Output of a DFT surrogate (not first-principles results)

Formula	Space group	System	Theory	Remark	VBM depth below vacuum [eV]
(010)-oriented Sr4SiN4 surface	#2	from the bulk band edges	ML-r2SCAN	-	2.0
(01-1)-oriented K2CdS2O8·2H2O surface	#2	from the bulk band edges	ML-HSE06	-	7.9
(011)-oriented RbSON4H surface	#2	from the bulk band edges	ML-r2SCAN	-	6.0
(001)-oriented Mg30FeNbO32 surface	#69	from the bulk band edges	ML-r2SCAN+U	-	2.9
(021)-oriented Sr2PN3 surface	#64	from the bulk band edges	ML-r2SCAN	-	2.3
(10-10)-oriented wurtzite BSb surface	-	from the bulk band edges	ML-HSE06	-	4.4
(100)-oriented GdTaO3 surface	#38	from the bulk band edges	ML-HSE06	-	3.2
(010)-oriented Li2TiCl4 surface	#55	from the bulk band edges	ML-r2SCAN+U	-	4.9
MgSiO3	Pnma	(100) surface, from the bulk band edges	ML-HSE06	-	8.5
AgAlO2	R-3m	(0001) surface, from the bulk band edges	ML-r2SCAN	-	3.8
(100)-oriented ZrRhSb surface	#216	from the bulk band edges	ML-HSE06	-	4.4
(110)-oriented BaNa2SiTe4 surface	#121	from the bulk band edges	ML-r2SCAN+rVV10	-	3.9
(10-1)-oriented ZnF2 surface	#14	from the bulk band edges	ML-r2SCAN	-	8.8
(111)-oriented ThNBr surface	#129	from the bulk band edges	ML-HSE06	-	5.6
(112)-oriented K7O2BrCl2 surface	#139	from the bulk band edges	ML-HSE06	-	2.7
(010)-oriented Cs2AlBi2 surface	#63	from the bulk band edges	ML-HSE06	-	2.4
Sr2Cu(NpO4)2	C2/m	(001) surface, from the bulk band edges	ML-r2SCAN	-	4.8
(100)-oriented Zn2Ge5N8 surface	#11	from the bulk band edges	ML-HSE06	-	6.3
(100)-oriented SbOF3 surface	#2	from the bulk band edges	ML-HSE06	-	11.3
(010)-oriented HoB3O6 surface	#15	from the bulk band edges	ML-r2SCAN	4f levels left out	7.8
Cs4Pr2Se3S4	P2	(10-1) surface, from the bulk band edges	ML-HSE06	4f levels left out	3.9
(100)-oriented Rb2TcBr6 surface	#128	from the bulk band edges	ML-HSE06	-	7.0
(100)-oriented Mg3PtO2(BO3)2 surface	#12	from the bulk band edges	ML-HSE06	-	7.6
(113)-oriented YInOSe2 surface	#129	from the bulk band edges	ML-r2SCAN+rVV10	-	5.6
(01-2)-oriented Cs16CdSn8Hg7Se32 surface	#2	from the bulk band edges	ML-r2SCAN+rVV10	-	4.8
(210)-oriented LiMnO4 surface	#62	from the bulk band edges	ML-HSE06	-	9.4
(101)-oriented C18H15Cl3PSb surface	#2	from the bulk band edges	ML-HSE06	-	6.4
(110)-oriented CaPS4 surface	#2	from the bulk band edges	ML-HSE06	-	6.7
(20-1)-oriented Y2Te3 surface	#12	from the bulk band edges	ML-r2SCAN	-	5.3
(0001)-oriented BaBe3O4 surface	#182	from the bulk band edges	ML-r2SCAN	-	4.9
(001)-oriented NaNi2GaSe4 surface	#121	from the bulk band edges	ML-r2SCAN	-	5.0
(01-15)-oriented Mg6CdO7 surface	#166	from the bulk band edges	ML-HSE06	-	5.6